Predictions of a model fitted to DFT for possibly hypothetical materials (not simulated directly)

ML-r²SCAN with HSE06 band edges run on orthorhombic GaScSr2O5, C-for-O substitution (remark: further charges may be stable) finished: trap level Et − Ev (-/0) = 2.35 eV